formula	space group	case	theory	remark	result
ZnScInTe3	Cmcm, #63	(Sc_In + In_Sc) defect complex, charge: 0	ML-r2SCAN+rVV10	-	E_f (close antisite pair) 1.2 eV
NbMn2B4	Immm	(114) surface	ML-DFT (r2SCAN)	-	surface energy σ 2.7 J/m2
LiAsSe2	Cc, #9	lithium vacancy, growth conditions giving the lowest defect formation energy	ML-r2SCAN with HSE06 band edges	further charges may be stable	formation energy with the Fermi level at midgap 0.7 eV
bilayer LuBiTe3	-	-	ML-r2SCAN+rVV10	this method failed a lab check	interfacial work of separation 0.28 J/m2
CsCl-type TmTl(110)/α-ZnAl2S4(100) stack	-	-	ML-r2SCAN+rVV10 with HSE06 band edges	this method failed a lab check; 4f levels left out	Ec − EF at the interface 0.7 eV
tetragonal Pd4Se(100)/rhombohedral ZnSnO3(11-20) stack	-	-	ML-r2SCAN+rVV10 with HSE06 band edges	this method failed a lab check	Ec − EF at the interface 0.4 eV
Nd3YO6	R-3, #148	promethium substitutional on yttrium	ML-hybrid DFT (HSE06)	further charges may be stable; 4f levels left out	(0/−) acceptor level above the valence band 5.4 eV
Be2CON2	R-3m, #166	-	ML-DFT (r2SCAN)	without LO-TO splitting	maximum zone-center phonon frequency (no LO-TO splitting) 1958 cm-1
CsRbAu2Se2	Amm2, #38	-	ML-r2SCAN+rVV10	-	bulk modulus B0 18 GPa
Sc3MoN(111) surface	Pm-3m, #221	-	ML-DFT (r2SCAN)	-	work function 4.0 eV
Nb4Co5Sn5	I-4	-	ML-hybrid DFT (HSE06)	-	estimated E_gap 0.1 eV
Rb2NbPPbO7	Pm	(010) surface	an ML model of the study of adsorption in HSE06 (starting from r2SCAN's structures)	-	energy of adsorption of CO from the Heyd–Scuseria–Ernzerhof (HSE06) functional -0.2 eV
ScTi2W2MoC6	P63/mmc, #194	-	ML-DFT (r2SCAN)	-	formation energy per atom -0.6 eV atom⁻¹
cubic ScAl3(100)/rhombohedral RbLaO2(10-14) stack	-	-	ML-r2SCAN+rVV10 with HSE06 band edges	this method failed a lab check	Ec − EF at the interface 0.9 eV
RhTa on amorphous HfO2	-	-	ML-DFT (r2SCAN)	a learned potential made the glass; this method failed a lab check	EWF 3.9 eV
MgIn2Se4	I-4	Se on Mg's site	ML-r2SCAN with HSE06 band edges	further charges may be stable	(+/0) donor level above the valence band 0.7 eV